# A fitted model's guesses for known or invented materials

crystal & method & remark & work of separation [J/m²] \\
\hline
Fm-3m YH2(111) on Pn-3m Cu2O(111) & ML-r²SCAN+rVV10 & this method failed a lab check & 2.3 \\
P4/mmm Ba2Nb5O9(001) on F-43m AlAs(100) & ML-r²SCAN+rVV10 & this method failed a lab check & 1.4 \\
film of cubic MgSe(100) on cubic Na$_{2}$Se(110) & ML-r²SCAN+rVV10 & this method failed a lab check & 0.5 \\
film of A15 Nb$_{3}$Te(111) on trigonal GeO$_{2}$(10$\bar{1}$1) & ML-r²SCAN+rVV10 & this method failed a lab check & 3.2 \\
film of fcc Ag(111) on hexagonal MoC(10$\bar{1}$1), lattice match 3 & ML-r²SCAN+rVV10 & this method failed a lab check & 2.4 \\
film of tetragonal BaTiO$_{3}$(110) on cubic PbS(100) & ML-r²SCAN+rVV10 & this method failed a lab check & 0.6 \\
film of TiO$_{2}$(110) [P4$_{2}$/mnm] on cubic Ho$_{2}$O$_{3}$(110) & ML-r²SCAN+rVV10 & this method failed a lab check & 1.5 \\
Fm-3m Fe3Si(110) on P21/m V2O5(001) & ML-r²SCAN+rVV10 & this method failed a lab check & 1.9 \\
R3m MoS2(0001) on F-43m TaRuSb(110) & ML-r²SCAN+rVV10 & this method failed a lab check & 1.0 \\
film of orthorhombic Ag$_{3}$Sn(001) on tetragonal LaOBr(001), lattice match 2 & ML-r²SCAN+rVV10 & this method failed a lab check & 0.3 \\
film of α-Ti$_{3}$AlC$_{2}$(0001) on monoclinic BiS$_{2}$(10$\bar{1}$) & ML-r²SCAN+rVV10 & this method failed a lab check & 4.3 \\
film of orthorhombic As$_{2}$O$_{5}$(101) on rhombohedral CaCO$_{3}$(0001) & ML-r²SCAN+rVV10 & this method failed a lab check & 0.9 \\
film of cubic LuS(100) on rhombohedral ZrCl$_{2}$(0001), lattice match 2 & ML-r²SCAN+rVV10 & this method failed a lab check & 0.4 \\
P63/mmc GaSe(0001) on Fdd2 Sr3As4(010) & ML-r²SCAN+rVV10 & this method failed a lab check & 0.3 \\
film of tetragonal TaO$_{2}$(101) on orthorhombic Ca$_{2}$Ge(001) & ML-r²SCAN+rVV10 & this method failed a lab check & 1.5 \\
film of cubic MgPd(110) on cubic AlP(110) & ML-r²SCAN+rVV10 & this method failed a lab check & 1.7 \\
film of hexagonal CdSe(11$\bar{2}$0) on monoclinic HfSe$_{3}$(001) & ML-r²SCAN+rVV10 & this method failed a lab check & 0.2 \\
film of rhombohedral CsICl$_{2}$(12$\bar{3}$2) on CsCl-type TbZn(110) & ML-r²SCAN+rVV10 & this method failed a lab check & 2.2 \\
film of cubic CdS(111)A on cubic LaTe(100) & ML-r²SCAN+rVV10 & this method failed a lab check & 1.2 \\
film of tetragonal Sn(110) on cubic Li$_{3}$Sb(100), lattice match 2 & ML-r²SCAN+rVV10 & this method failed a lab check & 0.9 \\
film of trigonal Se(10$\bar{1}$0) on orthorhombic Ca$_{2}$SnO$_{4}$(010) & ML-r²SCAN+rVV10 & this method failed a lab check & 0.7 \\
film of tetragonal CdZnTe$_{2}$(100) [zincblende (110)] on TiO$_{2}$(112) [I4$_{1}$/amd] & ML-r²SCAN+rVV10 & this method failed a lab check & 0.3 \\
I4/m Ga2Te5(121) on F-43m TiCoSb(110) & ML-r²SCAN+rVV10 & this method failed a lab check & 1.6 \\
film of tetragonal HfO$_{2}$(001) on hexagonal Ti$_{2}$InN(0001) & ML-r²SCAN+rVV10 & this method failed a lab check & 3.2 \\
Fddd InOF(100) on P63/mmc Ru(10-10) & ML-r²SCAN+rVV10 & this method failed a lab check & 2.0 \\
film of cubic Ar(111) on hexagonal MoS$_{2}$(0001) & ML-r²SCAN+rVV10 & this method failed a lab check & 0.1 \\
film of hexagonal ScB$_{2}$(10$\bar{1}$1) on monoclinic Bi$_{2}$O$_{3}$(10$\bar{1}$) & ML-r²SCAN+rVV10 & this method failed a lab check & 2.1 \\
Fm-3m RbI(100) on I-42m Ag2ZnSnS4(001) & ML-r²SCAN+rVV10 & this method failed a lab check & 0.4 \\
film of tetragonal TiAl(110) on orthorhombic ScSi(001) & ML-r²SCAN+rVV10 & this method failed a lab check & 2.4 \\
film of fcc Pt(100) on cubic C(110), lattice match 4 & ML-r²SCAN+rVV10 & this method failed a lab check & 5.1 \\
Pnnm Pd2B(110) on Fm-3m PbSe(100), fit 2 & ML-r²SCAN+rVV10 & this method failed a lab check & 1.2 \\
film of antifluorite Na$_{2}$O(111) on trigonal La$_{2}$O$_{3}$(0001), lattice match 2 & ML-r²SCAN+rVV10 & this method failed a lab check & 0.5 \\